Surrogate-model predictions

crystal & method & interfacial work of separation [J/m^2] \\
\hline
Rb$_{2}$Se$_{3}$(010) on top of AgLaOS(001) & estimated r2SCAN+rVV10 & 0.97 \\